- amorphous Co51Al49 oxide: ML-r2SCAN (remark: a learned potential made the glass) static k value 11.0